ML estimates for possibly hypothetical materials (not first-principles results):

[ML-HSE] CuGe2O5 (P-1): high-frequency relative permittivity = 3.5
[ML-r2SCAN+rVV10] non-crystalline Al-Nb-Si-O (cation ratio Al:Nb:Si = 46:34:20) (remark: a learned potential made the glass): Young's modulus (Y) = 92 GPa
[ML-r²SCAN] non-crystalline Si35.6La2.3O37.3N24.9 (remark: a learned potential made the glass): DC dielectric constant = 6.9
[an ML model of a dielectric-dependent hybrid + spin-orbit coupling] Ba0.5Pb0.5ZrO3/PbSnO3 heterostructure, coherently strained to (001)-oriented BaSnO3 (remark: this method failed a lab check): valence-band edge of Ba0.5Pb0.5ZrO3 above that of PbSnO3 = 0.1 eV